{"compound": "PbCl2-type CaF2", "system": "sulfur interstitial", "method": "an ML model of the study of a defect (r2SCAN, against HSE06's band edges)", "remark": "further charges may be stable", "defect's formation energy in mid-gap, under the growth that favours it [eV]": 5.39}
{"compound": "MgO (110) (rock salt type) covered by Co (0001)", "method": "ML-r2SCAN+rVV10", "remark": "this method failed a lab check", "work of separation [J/m²]": 2.00}
{"compound": "hexagonal InIr3B2", "space_group": "P-62m", "method": "ML-r²SCAN", "formation energy [eV/atom]": -0.23}
{"compound": "tetragonal Cu3PSe4", "space_group": "I-42m", "system": "hydrogen interstitial, optimal growth conditions for forming the defect", "method": "ML-r2SCAN with HSE06 band edges", "remark": "further charges may be stable", "formation energy with Fermi level in mid gap [eV]": 1.73}
{"compound": "glassy Si0.83Y0.12Zr0.05O1.94", "method": "ML-r2SCAN with HSE06's shift", "remark": "a learned potential made the glass; this method failed a lab check", "estimated Tauc gap [eV]": 6.20}
{"compound": "two-layer Nb2AgTe4", "method": "ML-r2SCAN+rVV10", "remark": "this method failed a lab check", "work of separation [J/m²]": 0.449}
{"compound": "tetragonal ZrMgN2", "space_group": "I41/amd", "system": "hydrogen interstitial", "method": "ML-r2SCAN with HSE06 band edges", "remark": "further charges may be stable", "transition level above valence band (+1/0) [eV]": 1.60}
{"compound": "InGaTe2", "space_group": "P3", "method": "ML-HSE", "estimated band gap [eV]": 1.12}